Estimates for ideal, clean interfaces

With ML-estimated r2SCAN+rVV10, we obtain for calcium fluoride (111) grown on cubic zinc sulfide (111)B a work of interfacial separation of 0.53 J m⁻².

Calculations on HfW$_2$(111) grown on LiC(011) with ML-estimated r2SCAN+rVV10 (remark: this method failed a lab check: work of separation) yield a work of interfacial separation of 2.32 J m⁻².

Calculations on the Pt$_3$Sn(111)/ditungsten carbide (101) interface with ML-estimated r2SCAN+rVV10 (remark: this method has passed no lab check, and failed one on pairs that react) yield a work of separation (WoS) of 3.71 J m⁻².

Calculations on magnesium oxide (100) grown on barium selenide (100) with ML-estimated r2SCAN+rVV10 yield a work of interfacial separation of 0.42 J m⁻².